Estimates, from a fitted model

Columns: ML-estimated bandgap [eV]; ML-estimated enthalpy of formation from the elements [eV/at.]
Zr0.96Ge0.04Se2 (P-3m1, #164): 1.07, -1.5
indium gallium copper sulfide In0.94Ga1.06CuS3.5: 1.95, -0.75
CdInSbSe: 0.63, -0.39
AlTlOSe2: 1.87, -1.2
osmium bismuth sulfide OsBiS: 0.59, -0.17
Cs1.7Rb0.3SeI6: 1.33, -0.77
Mn(NCSe)2: 3.85, 0.09
scandium zinc silver arsenide ScZnAgAs2: 0.46, -0.65
aluminum indium antimonide Al0.61In0.39Sb (F-43m, #216): 1.28, -0.22
RbSc3Se2S3: 1.90, -2.0
SiO1.971Se0.08H0.102: 6.52, -2.9
cesium rubidium nickel bromide Cs0.06Rb0.94NiBr3: 2.53, -1.3
Ag2S0.99Se0.01 (Pn-3m, #224): 1.22, -0.10
Na1.95Li0.05CdGe2S6 (Cc): 2.84, -0.8
SrY4Hf4O15: 5.56, -3.9
Ce2MnNiH2O7: 1.85, -2.5
Sr2LaTmV2S10: 1.44, -1.8
O7H13B3: 7.86, -1.1
indium titanium sulfide In0.1Ti0.9S2: 0.65, -1.4
strontium titanium osmium oxide Sr4Ti3OsO12: 1.18, -3.1
SrPr1.7Y0.3B2O7: 5.57, -3.4
zinc magnesium telluride Zn0.92Mg0.08Te (F-43m, #216): 2.35, -0.63
ErBrO: 5.59, -3.3
NiGe2F8: 4.95, -2.4
BaMoO3.92S0.08: 3.93, -2.7
Sr2TiBr2O3 (P4/nmm, #129): 3.29, -3.0
zirconium vanadium sulfide Zr0.1V0.9S3: 1.04, -0.8
Se0.34Te0.66: 0.74, -0.03
CdS0.9Te0.1: 2.13, -0.74
InPb2I4Br3: 2.48, -0.76
CdPd3S4: 0.89, -0.45
ZrS1.82Se0.18: 1.56, -1.7